Estimates for ideal, clean interfaces

{"compound": "antiperovskite Ti3InN(100) deposited on orthorhombic AlGaN2(100) [wurtzite (11-20)]", "method": "estimated r2SCAN+rVV10", "remark": "this method failed a lab check: work of separation", "work of separation [J/m²]": 2.51}
{"compound": "orthorhombic Hf3AlN(010) deposited on orthorhombic ScGe(111)", "method": "estimated r2SCAN+rVV10", "work of separation [J/m²]": 3.02}
{"compound": "R-3m CuCrO2(1-102) on F-43m CdS(110)", "method": "estimated r2SCAN+rVV10", "work of separation [J/m²]": 0.69}
{"compound": "tetragonal AlInAs2(001) [zincblende (100)] deposited on orthorhombic CaZrO3(010)", "method": "estimated r2SCAN+rVV10", "work of separation [J/m²]": 1.22}
{"compound": "trigonal La2O2S(01-11) deposited on trigonal Se(10-10)", "method": "estimated r2SCAN+rVV10", "work of separation [J/m²]": 0.41}
{"compound": "Pb(001) on BeAl2O4(101) (olivine structure)", "method": "estimated r2SCAN+rVV10", "remark": "this method failed a lab check: a work of adhesion's change between two substrates", "work of separation [J/m²]": 0.53}
{"compound": "Cu(111) on C(001) (diamond structure)", "method": "estimated r2SCAN+rVV10", "remark": "this method failed its lab check", "work of separation [J/m²]": 2.69}
{"compound": "F-43m GaSb(100) on P212121 As2O5(100)", "method": "estimated r2SCAN+rVV10", "work of separation [J/m²]": 2.22}
{"compound": "hexagonal Sc5Si3(0001) deposited on cubic YbHg(111)", "method": "estimated r2SCAN+rVV10", "work of separation [J/m²]": 2.1}
{"compound": "rhombohedral KHoS2(0001) deposited on cubic RuGe(100)", "method": "estimated r2SCAN+rVV10", "work of separation [J/m²]": 0.39}
{"compound": "hexagonal NiSb(10-11) deposited on hexagonal Ti(10-10)", "method": "estimated r2SCAN+rVV10", "work of separation [J/m²]": 3.93}
{"compound": "Ni(111)/anti-CdI2-type Nb2C(01−11) interface", "method": "estimated r2SCAN+rVV10", "remark": "this method has passed no lab check, and failed one on pairs that react", "work of separation [J/m²]": 4.02}
{"compound": "monoclinic TiO(20-1) deposited on tetragonal Y2BiO2(101)", "method": "estimated r2SCAN+rVV10", "work of separation [J/m²]": 1.38}
{"compound": "fcc Co(100) deposited on 1T'-MoTe2(001)", "method": "estimated r2SCAN+rVV10", "work of separation [J/m²]": 1.3}
{"compound": "Be(0001)/fluorite-type PbF2(110) interface", "method": "estimated r2SCAN+rVV10", "remark": "this method failed a lab check: a work of adhesion's change between two substrates", "work of separation [J/m²]": 0.42}
{"compound": "trigonal IrGe4(0001) deposited on trigonal SrMg2N2(0001)", "method": "estimated r2SCAN+rVV10", "remark": "this method failed a lab check: work of separation", "work of separation [J/m²]": 1.77}
{"compound": "Fm-3m PbS(100) on F-43m CuI(100)", "method": "estimated r2SCAN+rVV10", "work of separation [J/m²]": 0.49}
{"compound": "Fm-3m YB12(110) on F-43m InAs(110)", "method": "estimated r2SCAN+rVV10", "remark": "this method failed a lab check: work of separation", "work of separation [J/m²]": 1.69}
{"compound": "monoclinic Ni5Ge3(100) deposited on tetragonal LuVO4(100)", "method": "estimated r2SCAN+rVV10", "remark": "this method failed a lab check: work of separation", "work of separation [J/m²]": 1.06}
{"compound": "Pmmm KAuO2(001) on Fddd RuAl2(111)", "method": "estimated r2SCAN+rVV10", "work of separation [J/m²]": 0.31}
{"compound": "monoclinic CuAl(10-1) deposited on antifluorite Rh2P(100)", "method": "estimated r2SCAN+rVV10", "work of separation [J/m²]": 4.93}
{"compound": "cubic Mg2Sn(111) deposited on orthorhombic SrHfO3(010)", "method": "estimated r2SCAN+rVV10", "work of separation [J/m²]": 1.22}
{"compound": "Zr(0001)/Mo-terminated CuAl2-type Mo2B(001) interface", "method": "estimated r2SCAN+rVV10", "remark": "this method has passed no lab check, and failed one on pairs that react", "work of separation [J/m²]": 4.61}
{"compound": "orthorhombic PdSi(101) deposited on cubic Ag2O(100)", "method": "estimated r2SCAN+rVV10", "remark": "this method failed a lab check: work of separation", "work of separation [J/m²]": 2.25}